A fitted model's guesses (not first-principles results):

BeZnMn4Ge2N8 [P1] / ML-r²SCANh / electronic permittivity: 7.9
Be6SiC4 [R3m] / ML-DFT (r2SCAN) / electronic permittivity: 7.3
Si(TeO3)2 [Pm] / ML-r²SCANh / electronic permittivity: 3.5
Ba3Sn3O6(BO3)2 [C2221] / ML-hybrid DFT (HSE06) / electronic permittivity: 3.3
La2Fe2O3S2 [Pmma] / ML-hybrid DFT (HSE06) / electronic permittivity: 5.5
Hf3Mg6Zn3As3N7 [Pmmn] / ML-DFT (r2SCAN) / electronic permittivity by r2SCAN: 9
Sr3Ho4O9 [R32] / ML-hybrid DFT (HSE06) / electronic permittivity: 3.5
Ba3ZnPdO6 [C2] / ML-hybrid DFT (HSE06) / electronic permittivity: 4.5
NaAsH3BP2O10 [C2/c] / ML-hybrid DFT (HSE06) / electronic permittivity: 2.4
Na9H3C6(PO4)8 [R3] / ML-HSE06, on the structure from r²SCAN+U / electronic permittivity: 2.2
Hf4B6PbO19 [P-1] / ML-PBE0 / electronic permittivity: 3.8
Be2Si2As3P [C2] / ML-DFT (r2SCAN) / electronic permittivity by r2SCAN: 9